Surrogate-model predictions

Formula & Theory & Work of separation per unit area [J/m^2] \\
\hline
BiInO$_3$(010)/MgAl$_2$O$_4$(110) & ML-estimated r2SCAN+rVV10 & 2.31 \\